* Ag₂HfS₃ (C2/m), Cl dopant on a S site: ML-DD-RSH-CAM (remark: further charges may be stable) donor level (0/1+) above E_v 2.1 eV